## KAl(SO₄)₂ (#12)
ML-r²SCAN shifted to the HSE06 gap results
birefringence at 589 nm: 0.0155

## Sc₂InCuBi₂S₇ (#26)
ML-r²SCAN shifted to the HSE06 gap results
birefringence at 589 nm: 0.25

## Ba₃Li₃Tl₃Au₂O₁₁ (#7)
ML-r²SCAN shifted to the HSE06 gap results
birefringence at 589 nm: 0.26

## NiSbF5 (P21/c)
ML-r²SCAN shifted to the HSE06 gap results
birefringence at 589 nm: 0.064